A fitted model's guesses for materials that may not exist (not calculations)

Calculations on Rb3 Si1 Te3 in C2/m, monoclinic with ML-r2SCAN+rVV10 yield an estimated VBM–CBM gap of 2.14 eV. With ML-r²SCAN, we obtain for P5 Sr1 in P2_1, monoclinic an estimated VBM–CBM gap of 0.73 eV. With ML-r²SCAN, we obtain for Cu1 Li1 in Pm-3m, cubic an estimated VBM–CBM gap of 0.00 eV. Calculations on AlRh6In5 in C2/m with ML-r²SCAN yield an estimated VBM–CBM gap of 0.00 eV.